Surrogate-model predictions

ML-predicted r²SCAN+rVV10 predicts that LaN(100) [Fm3̄m]/ScN(100) [Fm3̄m] has a work of separation of 0.8 J/m².
ML-predicted r²SCAN+rVV10 gives Co(0001) [P6₃/mmc]/LuIr₂(111) [Fd3̄m] a work of separation of 3.8 J/m².
ML-predicted r²SCAN+rVV10 predicts that CuAu(101) on OsO2(110) (rutile structure) (remark: this method has passed no lab check, and failed one on pairs that react) has a work of separation of 1.6 J/m².
ML-predicted r²SCAN+rVV10 predicts that Cu₃Au(111) [Pm3̄m]/TaBO₄(110) [I4₁/amd] (remark: this method failed a lab check: work of separation) has a work of separation of 1.1 J/m².
ML-predicted r²SCAN+rVV10 gives ZrS(001) [P4/nmm]/PdSi(011) [Pnma] a work of separation of 1.1 J/m².
ML-predicted r²SCAN+rVV10 predicts that NiMnSb(110) [F4̄3m]/BAs(110) [F4̄3m] (remark: this method failed a lab check: work of separation) has a work of separation of 1.6 J/m².
ML-predicted r²SCAN+rVV10 predicts that CrSb(0001) [P6₃/mmc]/Cu₂SnTe₃(101) [Imm2] has a work of separation of 1.8 J/m².
ML-predicted r²SCAN+rVV10 predicts that Ni₃P(110) [I4̄]/BaMoO₃(100) [Pm3̄m] has a work of separation of 1.8 J/m².
ML-predicted r²SCAN+rVV10 predicts that Nb₄O₅(100) [P4₂/nmc]/Mo₃Si(100) [Pm3̄n] has a work of separation of 4.4 J/m².
ML-predicted r²SCAN+rVV10 gives P63mc CdS(10-10) on Pa-3 RuS2(100) a work of separation of 0.8 J/m².
ML-predicted r²SCAN+rVV10 gives KGa₃(112) [I4̄m2]/Cu₂ZnGeTe₄(001) [I4̄] a work of separation of 1.2 J/m².
ML-predicted r²SCAN+rVV10 predicts that HoTl(110) [Pm3̄m]/Li(100) [Im3̄m] has a work of separation of 1.5 J/m².
ML-predicted r²SCAN+rVV10 gives Fm-3m HfO2(110) on P42/mnm MgH2(110) a work of separation of 1.2 J/m².
ML-predicted r²SCAN+rVV10 gives Al(111) [Fm3̄m]/Sb(011̄5) [R3̄m] a work of separation of 0.8 J/m².
ML-predicted r²SCAN+rVV10 gives Pb(001) bonded to quartz-structured GeO₂(0001) (remark: this method failed a lab check: a work of adhesion's change between two substrates) a work of separation of 0.4 J/m².
ML-predicted r²SCAN+rVV10 gives InBi(001) [P4/nmm]/SrZn₂P₂(0001) [P3̄m1] (remark: this method failed a lab check: work of separation) a work of separation of 0.5 J/m².
ML-predicted r²SCAN+rVV10 gives PrCd(100) [Pm3̄m]/NaYS₂(101̄1) [R3̄m] (remark: this method failed a lab check: work of separation) a work of separation of 1.3 J/m².
ML-predicted r²SCAN+rVV10 predicts that P42/mnm CoF2(100) on F-43m ZnS(110) has a work of separation of 0.5 J/m².
ML-predicted r²SCAN+rVV10 gives Ru₇B₃(101̄0) [P6₃mc]/RuO₂(100) [P4₂/mnm] a work of separation of 3.2 J/m².
ML-predicted r²SCAN+rVV10 gives Ir(100) [Fm3̄m]/Pb(111) [Fm3̄m] a work of separation of 3.4 J/m².
ML-predicted r²SCAN+rVV10 predicts that ScAs(100) [Fm3̄m]/CrO₂(101) [P4₂/mnm] has a work of separation of 1.9 J/m².
ML-predicted r²SCAN+rVV10 gives P-4m2 HgCdTe2(100) [zincblende (110)] on P21/c Ag2SiS3(001) a work of separation of 0.3 J/m².
ML-predicted r²SCAN+rVV10 predicts that YPt₂(100) [Fd3̄m]/RuSe₂(100) [Pa3̄] (remark: this method failed a lab check: work of separation) has a work of separation of 2 J/m².
ML-predicted r²SCAN+rVV10 predicts that AgAuF₄(100) [I4/mcm]/ZnGeN₂(010) [Pna2₁] has a work of separation of 1.3 J/m².
ML-predicted r²SCAN+rVV10 predicts that Cu₂SnTe₃(101) [Imm2]/PdCoO₂(0001) [R3̄m] has a work of separation of 2.7 J/m².
ML-predicted r²SCAN+rVV10 gives FePt(101) [P4/mmm]/ZnPdF₆(0001) [R3̄] (remark: this method failed a lab check: work of separation) a work of separation of 2.3 J/m².
ML-predicted r²SCAN+rVV10 predicts that FeCo(110) [Pm3̄m]/Ba₃V₂O₈(011̄2) [R3̄m] (remark: this method failed a lab check: work of separation) has a work of separation of 0.9 J/m².
ML-predicted r²SCAN+rVV10 gives Pd(100) [Fm3̄m]/Ru₅Si₃(110) [Pbam] a work of separation of 4.3 J/m².
ML-predicted r²SCAN+rVV10 predicts that Fm-3m YB12(100) on Im-3m K(100) has a work of separation of 1.3 J/m².
ML-predicted r²SCAN+rVV10 predicts that In(101) [I4/mmm]/AlGa₃N₄(010) [Cm] [wurtzite (11-20)] (remark: this method failed a lab check: work of separation) has a work of separation of 1.1 J/m².
ML-predicted r²SCAN+rVV10 predicts that R-3m PdCoO2(0001) on P4/nmm NdOCl(001) (remark: this method failed a lab check: work of separation) has a work of separation of 1.1 J/m².
ML-predicted r²SCAN+rVV10 predicts that V₂C(110) [Pbcn]/Nb₃Pt(110) [Pm3̄n] has a work of separation of 5.5 J/m².